Machine-learning estimates, not calculations

When the H-Mo pair (H_i–Mo_Si) in sinoite (disilicon dinitride oxide) is calculated with ML-predicted HSE06 (remark: shallow levels aren't counted), the transition level above valence band (+3/+2) is 0.81 eV. We ran ML-estimated HSE06 on the K-Cu pair (K_Si–Cu_Si) in hafnium silicate (space group I41/amd) (remark: shallow levels aren't counted) and found that its transition level above valence band (-3/-4) is 3.25 eV.